Machine-learning estimates, not calculations

According to estimated HSE06, the Al(Si)-Re(Si) associate in sinoite (Si2N2O) has a binding energy of the complex (Al(Si)⁻¹ + Re(Si)⁺² -> (Al(Si)–Re(Si))⁺¹, energy released on pairing) of 1.5 eV.

According to ML-HSE06, the O(Al)-F(i) associate in α-Al2O3 in R-3c, #167 has a binding energy of the complex (O(Al)⁺¹ + F(i)⁰ -> (O(Al)–F(i))⁺¹, energy released on pairing) of 2.2 eV.

According to ML-estimated HSE06, the Sn(Hf)-Co(i) associate in monoclinic HfO2 has a binding energy of the complex (Sn(Hf)⁻¹ + Co(i)⁰ -> (Sn(Hf)–Co(i))⁻¹, energy released on pairing) of 0.72 eV.

According to estimated HSE06, C on O's site next to Ge on Ga's site in β-Ga2O3 in C2/m has a binding energy of the complex (C(O)⁻¹ + Ge(Ga)⁺¹ -> (C(O)–Ge(Ga))⁰, energy released on pairing) of 0.9 eV.

At the ML-estimated HSE06 level, the Be(Si)-I(O) associate in alpha-quartz SiO2 shows a binding energy of the complex (Be(Si)⁻² + I(O)⁺¹ -> (Be(Si)–I(O))⁻¹, energy released on pairing) of 3.78 eV.

At the ML-estimated HSE06 level, Na on In's site next to Zr on In's site in bixbyite In2O3 in Ia-3 shows a binding energy of the complex (E_F at the CBM, energy released on pairing) of 1.02 eV.

According to ML-estimated HSE06, the Be(i)-H(i) associate in GaN has a binding energy of the complex (Be(i)⁺² + H(i)⁻¹ -> (Be(i)–H(i))⁺¹, energy released on pairing) of 2.06 eV.

According to estimated HSE06, the Al(C)-F(i) associate in 4H-SiC has a binding energy of the complex (neutral defects, energy released on pairing) of 2.6 eV.